Compound & Space group & System & Functional & Remark & Result \\
\hline
Co/diamond(100) interface & - & - & ML-r2SCAN with HSE06 band edges & this method failed a lab check & electron barrier 4.41 eV \\
YGaO$_{3}$/NaNbO$_{3}$ heterojunction, strained to SrHf$_{0.5}$Ti$_{0.5}$O$_{3}$ (001) & - & - & an ML model of a dielectric-dependent hybrid+SOC & this method failed a lab check & hole barrier from the first layer into the second -0.24 eV \\
monoclinic Cs$_{3}$Ag$_{8}$Mg$_{6}$ & C2/m & - & ML-r2SCAN & - & plasma frequency 3.58 eV \\
monoclinic Ag$_{2}$CdSiSe$_{3}$S & Pc & - & ML-DD-RSH-CAM with spin-orbit coupling & - & predicted band gap 2.33 eV \\
R-3 Y6WO12(01-12) on Cmc21 ZrGeTe4(010) & - & - & ML-r2SCAN+rVV10 with HSE06 band edges & - & valence offset (film less substrate) -2.58 eV \\
cubic TiRh$_{2}$Cd & Fm$\bar{3}$m & - & ML-r2SCAN & - & bulk modulus 191 GPa \\
monolayer WSSe (S side down) on Ru(11-20) & - & - & ML-r2SCAN+rVV10 with HSE06 band edges & this method failed a lab check & electron barrier 0.80 eV \\
Al2Se3 & Cc & interstitial Al, in the growth that favours it most & ML-r2SCAN with HSE06 band edges & further charges may be stable & formation energy with Fermi level in mid gap 2.25 eV \\
P63/mcm Ti5Si3(10-10) on P42/nmc HfO2(001) & - & - & ML-r2SCAN+rVV10 with HSE06 band edges & this method failed a lab check & electron barrier 1.36 eV \\
amorphous Al$_{2}$O$_{3}$–C$_{3}$Sn interface & - & - & ML-r2SCAN & a learned potential made the glass; this method failed a lab check & effective work function 4.25 eV \\
triclinic Rb$_{6}$Sn$_{3}$MoO$_{9}$ & P$\bar{1}$ & - & ML-r2SCAN & - & electronic permittivity by r2SCAN 3.55 \\
(11$\bar{2}$0) rhombohedral C$_{18}$H$_{48}$Ge$_{4}$Si surface & R3 & - & ML-RPBE & - & adsorption energy of O by RPBE 1.36 eV \\
amorphous In$_{0.5}$Hf$_{0.41}$Ga$_{0.09}$O$_{1.705}$ & - & - & ML-r2SCAN & a learned potential made the glass & static dielectric constant 17.1 \\
rhombohedral antimony & R$\bar{3}$m & Cu in dilute solid solution & ML-r2SCAN+rVV10 & - & heat of solution from its element 1.14 eV \\
(111) monoclinic copper magnesium tin sulfide surface & Pm & - & ML-r2SCAN & - & surface energy 0.44 J/m² \\
monoclinic SrB$_{2}$Se$_{4}$ & Cc & - & ML-r2SCAN & - & mean electron mass 1.22 electron masses \\
orthorhombic indium arsenate & Cmcm & neutral In vacancy, at the In-rich extreme & ML-r2SCAN & - & defect formation energy 10.27 eV \\
monoclinic LaPt$_{2}$Sn$_{2}$ & P2$_{1}$/m & - & ML-r2SCAN & - & resistivity at 300 K 33.3 μΩ cm \\
amorphous Hf$_{0.8}$Ti$_{0.12}$Ta$_{0.08}$O$_{2.04}$ & - & - & ML-r2SCAN with HSE06's shift & a learned potential made the glass; this method failed a lab check & predicted Tauc gap 4.41 eV \\
Zn4PtTe & P21/m & neutral Pt vacancy, Pt-rich & ML-r2SCAN & - & defect formation energy 2.04 eV \\
NaInSe$_{2}$(10$\bar{1}$4) covered by Cu(110) & - & - & ML-r2SCAN+rVV10 with HSE06 band edges & this method failed a lab check & electron barrier 0.04 eV \\
orthorhombic YV$_{15}$Cr$_{12}$PdPb & Pmm2 & - & ML-PBEsol+SOC & - & resistivity at 300 K 92 μΩ cm \\
rhombohedral La$_{4}$In$_{3}$ & R$\bar{3}$ & - & ML-r2SCAN & - & resistivity at 300 K 238 μΩ cm \\
Ga2ZrO5 & P21/c & Ga migration by the vacancy mechanism, charge: 2, path: the easiest & ML-HSE06 on a learned potential's paths & - & migration barrier 1.37 eV \\